Output of a DFT surrogate.

We ran ML-DFT-r2SCAN on YNi$_3$Cu$_2$ intermetallic in P6/mmm and found that its reflectance (550 nm) is 61 %.
When platinum cadmium silicide (Pt$_{15}$CdSi$_8$) in I-4m2 is calculated with ML-DFT-r2SCAN, the reflectance (550 nm) is 54 %.
We ran ML-DFT-r2SCAN on Zr$_6$CGe$_2$ in Fm-3m and found that its reflectance (550 nm) is 48 %.
We ran ML-DFT-r2SCAN on BaSr$_2$In$_2$Al$_3$ intermetallic in P6$_3$/mmc and found that its reflectance (550 nm) is 55 %.
When La2RhAgGa in P21/m is calculated with ML-DFT-r2SCAN, the reflectance (550 nm) is 51 %.
We ran ML-DFT-r2SCAN on magnesium platinum tin germanide (Mg$_2$Pt$_2$Sn$_3$Ge) in Cm and found that its reflectance (550 nm) is 58 %.
We ran ML-DFT-r2SCAN on YbAgGa$_2$ intermetallic in Pnma and found that its reflectance (550 nm) is 57 %.
We ran ML-DFT-r2SCAN on thorium titanium nitride (Th$_2$TiN$_2$) in Pnma and found that its reflectance (550 nm) is 52 %.
We ran ML-DFT-r2SCAN on Ru2Sb3P in Pm and found that its reflectance (550 nm) is 46 %.
When SrLa$_4$Pt$_4$ intermetallic in Pnma is calculated with ML-DFT-r2SCAN, the reflectance (550 nm) is 45 %.
We ran ML-DFT-r2SCAN on Zr$_3$Fe$_3$Al$_2$ intermetallic in P-62m and found that its reflectance (550 nm) is 54 %.
We ran ML-DFT-r2SCAN on Cu$_2$Ge$_4$Ru$_9$Rh in Pm and found that its reflectance (550 nm) is 62 %.